Surrogate-model predictions for real and hypothetical materials (not simulated directly)

Sc$_4$BC$_4$N$_7$ [C222$_1$, #20] / ML-r²SCAN / electronic permittivity by r2SCAN: 6.35